Zr3Fe2In4 (C2/m, monoclinic); ML-r²SCAN; cohesive energy with spin-orbit coupling: 4.09 eV/atom
Y4AgGe2 (R-3m, rhombohedral); ML-r²SCAN; cohesive energy with spin-orbit coupling: 4.49 eV/atom
La2Zn12Ag3Pd12 (P1, triclinic); ML-r²SCAN; cohesive energy with spin-orbit coupling: 3.37 eV/atom
Ho2Cu4As5 (I4/mmm, tetragonal); ML-r2SCAN+rVV10; cohesive energy with spin-orbit coupling: 4.33 eV/atom
La4GaAu2S (Imm2); ML-r²SCAN; cohesive energy with spin-orbit coupling: 4.74 eV/atom
Sc4RhTe (Pnma, orthorhombic); ML-r²SCAN; cohesive energy with spin-orbit coupling: 4.70 eV/atom
Sc3Zn9Ga2 (Immm, orthorhombic); ML-r²SCAN; cohesive energy with spin-orbit coupling: 2.58 eV/atom
Na3PoF (Pm-3m, cubic); ML-r2SCAN+rVV10; cohesive energy with spin-orbit coupling: 2.91 eV/atom